crystal & space group & case & theory & surface formation energy [J/m^2] \\
\hline
S$_2$V$_3$Si$_3$ & No. 72 & (011)-oriented surface & ML-r2SCAN meta-GGA & 1.30 \\
Ru$_2$CuSn & No. 225 & (331)-oriented surface & ML-r2SCAN meta-GGA & 1.86 \\
RbLuCl$_4$ & No. 62 & (211)-oriented surface & ML-r2SCAN meta-GGA & 0.18 \\
ErSb$_3$ & No. 194 & (10-10)-oriented surface & ML-r2SCAN meta-GGA & 0.35 \\